Estimates for ideal, clean interfaces

surrogate r²SCAN+rVV10 run on L12 VRh3(111) grown on cubic silicon(110) (remark: this method failed a lab check: work of separation) finished: separation work = 4.15 J m⁻²
surrogate r²SCAN+rVV10 run on fcc copper(111) grown on h-YInO3(10-10) (remark: this method failed a lab check: work of separation) finished: separation work = 1.27 J m⁻²
surrogate r²SCAN+rVV10 run on tetragonal tetrapalladium sulfide (100) grown on B2 SmRh(111) finished: separation work = 3.56 J m⁻²
surrogate r²SCAN+rVV10 run on cubic FeNi3(110) grown on orthorhombic trinickel boride (010) finished: separation work = 4.7 J m⁻²
surrogate r²SCAN+rVV10 run on D0a Cu3Al(001) grown on trigonal gallium phosphate (0001) (remark: this method failed a lab check: work of separation) finished: separation work = 1.89 J m⁻²
surrogate r²SCAN+rVV10 run on tetragonal cadmium germanium arsenide (110) grown on rhombohedral cesium dichloroiodide (01-12) finished: separation work = 0.33 J m⁻²
surrogate r²SCAN+rVV10 run on inverse perovskite Ti3AlN(100) grown on orthorhombic lead(II) oxide (100) (remark: this method failed a lab check: work of separation) finished: separation work = 0.72 J m⁻²
surrogate r²SCAN+rVV10 run on Cmcm ZrSi(010) on Pm-3m K3OI(100) (remark: this method failed a lab check: work of separation) finished: separation work = 1.36 J m⁻²
surrogate r²SCAN+rVV10 run on Pmc21 AlInN2(110) [wurtzite (10-10)] on P-3m1 SrMg2As2(10-11) finished: separation work = 1.25 J m⁻²
surrogate r²SCAN+rVV10 run on hexagonal hafnium diboride (11-20) grown on tetragonal tin(110) finished: separation work = 2.35 J m⁻²
surrogate r²SCAN+rVV10 run on cubic lanthanum monotelluride (100) grown on NaCl-type potassium hydride (100) (remark: this method failed a lab check: work of separation) finished: separation work = 0.45 J m⁻²
surrogate r²SCAN+rVV10 run on cubic zinc sulfide (111)B grown on α-CaF2(111) finished: separation work = 0.55 J m⁻²